formula  space group  method  imaginary part of the dielectric constant due to interband transitions at 0.75 eV
CaY2Cu2  P4/mbm  ML-r2SCAN  51
La3InSn3TePd4  Amm2, No. 38  ML-r2SCAN  28.3
CrRh2Mg  P4/mmm, No. 123  ML-r2SCAN  51
NbAgNiRu  Pmmm, No. 47  ML-r2SCAN  36.3
CaMg3Mn9Ge5  C2/m, No. 12  ML-r2SCAN  37.2
Bi3O4  C2/m, No. 12  ML-r2SCAN+rVV10  3.41
Ni3CrIn8  C2/m, No. 12  ML-r2SCAN+rVV10  48.4
Ba2Co3Al4Ge  I4/mcm, No. 140  ML-r2SCAN  29.6